Estimates, from a fitted model

For each compound: ML-estimated work function [electronvolts]; ML-estimated highest zone-centre phonon frequency [cm-1]
HoAgS₁.₉₇O₀.₀₃: 5.2, 321
Sn₂SBr₂ (Pnma): 4.5, 268
Fe₃Cu₃GeSe₇: 5.1, 278
Al₀.₈In₀.₂: 4.1, 296
Ag₀.₉₄Cu₀.₀₆: 4.4, 183
AgBi(HfSe3)2: 5.2, 221
Cs₂SeBr₆ (Fm-3m): 5.1, 220
RbBr₀.₇₆Cl₀.₂₄: 3.5, 115